Machine-learning estimates, not calculations

ML-r2SCAN predicts that W in interstitial configuration [+4] in MoS2 (P63/mmc) (bulk 2H) has a kinetic barrier to long-range diffusion of 1.6 eV.
ML-estimated HSE06 predicts that the Al_Si-Li_Si pair in low quartz (SiO2) has a complex binding energy for total charge -3 of -1.14 eV.
estimated HSE06 gives Al at a site normally held by Ga adjacent to Zr on the Ga sublattice in zinc-blende GaAs a binding energy (positive if they attract) (Al_Ga(0) + Zr_Ga(+1) → Al_Ga–Zr_Ga(+1)) of -0.01 eV.
ML-estimated HSE06 predicts that the first-neighbour pair formed by substitutional Cd on the C site and interstitial Li in diamond has an energy lowering upon pairing, Cd_C(-1) + Li_i(+1) → Cd_C–Li_i(0) of 3.15 eV.
ML-predicted HSE06 predicts that Cl on P's site next to N on P's site in zinc-blende GaP has a binding energy (positive if they attract) (Cl_P(+2) + N_P(0) → Cl_P–N_P(+2)) of 0.14 eV.
surrogate HSE06 predicts that the interstitial Pd atom in charge state 0 in BN (zinc-blende) has a migration barrier of 1.01 eV.
ML-predicted HSE06 predicts that Al on Si's site next to Li on Si's site in zircon, ZrSiO4 has a binding energy of the +2 complex of 0.91 eV.
ML-estimated r2SCAN gives Ti(i) carrying total charge +2 in In2O3 (bixbyite) a hopping barrier for long-range diffusion of 1.66 eV.
ML-estimated HSE06 predicts that the P_Ge-Zn_Ge complex in quartz-type GeO2 has a binding energy (positive if they attract) (P_Ge(+1) + Zn_Ge(0) → P_Ge–Zn_Ge(+1)) of 0.71 eV.
ML-predicted HSE06 gives Ba replacing a Hf atom paired with Fe replacing a Hf atom in monoclinic HfO2 (remark: shallow levels aren't counted) a transition level above valence band (-1/-2) of 1.98 eV.
ML-estimated r2SCAN predicts that interstitial Au diffusion in CaF2 (Fm-3m) (fluorite-type, charge +3) has a hopping barrier for long-range diffusion of 2.31 eV.
surrogate HSE06 predicts that Ti in place of one Zr atom beside Mg at a Hf site in HfZrO4 (Pc) (an ordered alloy) (remark: shallow levels aren't counted) has a depth of the -2/-3 level below the CBM of 1.39 eV.
estimated HSE06 gives the Te_N-Zr_Al pair in w-AlN a charge-conserving binding energy for Te_N(0) + Zr_Al(-1) → Te_N–Zr_Al(-1) of 1.54 eV.
ML-HSE06 gives the nearest-neighbour configuration of Mg at a site normally held by Ti and a single F interstitial in anatase TiO2 (I41/amd) a pair binding energy at total charge 0 of 0.95 eV.
ML-estimated HSE06 predicts that Mo on the Si site paired with a Si vacancy [0] in 4H-SiC has an activation energy for migration of 5.64 eV.
ML-predicted HSE06 predicts that As on Ga's site next to I on Sb's site in zinc-blende GaSb (F-43m) has a stabilization energy of the pair in As_Ga(0) + I_Sb(+2) → As_Ga–I_Sb(+2) of 0.69 eV.